## Te2AlBi3S8 [No. 166]
ML-HSE06, on the structure from r²SCAN+rVV10 results
high-frequency dielectric constant (HSE06): 10.8